SrTi0.75Ge0.25O3/La0.5Y0.5Ga0.5Sc0.5O3 on KNbO3(001) by an ML model of a dielectric-dependent hybrid + SOC (remark: this method failed a lab check) => hole barrier from the first layer into the second 0.29 eV
amorphous Ge84Si16 oxide by ML-r²SCAN+rVV10 (remark: a learned potential made the glass) => density 3.39 g/cm³
P-3m1 CaMg2As2(0001) on a P4/nmm BiOF(001) substrate by ML-r²SCAN+rVV10 with HSE06 band edges => valence offset (film less substrate) 3.91 eV
BaVSe3 (C222_1, #20) by ML-r2SCAN meta-GGA => estimated band gap 0.00 eV
amorphous SiO2/HfO2 with an oxide layer of 50% Ce and 50% Lu, at 3.6×10¹⁴ cations/cm² by ML-r2SCAN meta-GGA (remark: a learned potential made the glass; this method failed a lab check; the HfO2 is largely crystalline) => threshold shift -0.368 V
La2CoSn2Pd2 (Pnma, #62) by ML-r2SCAN meta-GGA => mean linear thermal expansion at 300 K 12.7 ppm/K
Pbam Pb3O4(110) on R-3m NaHoS2(0001) by ML-r²SCAN+rVV10 with HSE06 band edges (remark: 4f levels left out) => valence offset (film less substrate) -0.40 eV
amorphous Hf78Pt22 oxide by ML-r²SCAN with HSE06's shift (remark: a learned potential made the glass; this method failed a lab check) => estimated Tauc gap 4.28 eV
Y2MnRh3 (R-3m), (12-32) surface by ML-r2SCAN meta-GGA => surface energy 1.76 J/m2
SrMgSi5O12 (C2/m, #12) by ML-r2SCAN meta-GGA => shear modulus 48.5 GPa
Pnnm RuP2(101) on a Fm-3m MgO(100) substrate by ML-r²SCAN+rVV10 with HSE06 band edges => valence offset (film less substrate) 2.16 eV
Ba2Ti3Se6F8 (Pbcn, #60) by ML-r2SCAN meta-GGA => electronic permittivity by r2SCAN 5.16
I4/mmm Bi2O2Te(101) with a Pbcn W2C(010) overlayer, fit 2 by ML-r²SCAN+rVV10 with HSE06 band edges (remark: this method failed a lab check) => electron barrier -0.58 eV
PbTe (Cm), (010) surface by ML-RPBE => adsorption energy of O by RPBE 1.65 eV
V6AlP (Pm-3, #200) by ML-PBEsol + SOC => resistivity at 300 K 100 μΩ cm
SrCr4C4 (I4/m) by ML-r2SCAN meta-GGA => bulk modulus 169 GPa
CaGa2O4 (Ama2), O and Ga on each other's sites, charge: 0 by ML-r2SCAN meta-GGA => energy to exchange two nearby atoms 7.73 eV
Ta6Ni16Si7 G phase by ML-r2SCAN meta-GGA => formation energy -0.61 eV/atom
Al2CoNi6RuPt3 (Fm-3m, #225), (211) facet by ML-r2SCAN meta-GGA => surface energy 2.26 J/m2
Zn2HfSnO6 (P21/c) by ML-r2SCAN meta-GGA => static dielectric constant 27.0
TiAl(101) on MoSi-ended Mo3Si(001) (A15 structure) by ML-r²SCAN+rVV10 (remark: this method failed a lab check) => work of separation 3.86 J/m²
TaV3C2 (Imma, #74) by ML-GGA-PBEsol => formation energy -0.52 eV/atom
MgBe2(PO4)2 (P-3c1, #165), (0001) facet, from the bulk band edges by ML-HSE06 hybrid DFT => ionization potential 8.00 eV
YTi2Pd8 (C2/m, #12), (001) facet by ML-r2SCAN meta-GGA => work function 4.23 eV